{"formula": "melt-quenched amorphous Sc₂O₃-doped TiO₂ (22.7 mol% Sc₂O₃)", "xc": "ML-r2SCAN with HSE06's shift", "remark": "a learned potential made the glass; this method failed a lab check", "predicted Tauc optical gap [eV]": 4.20}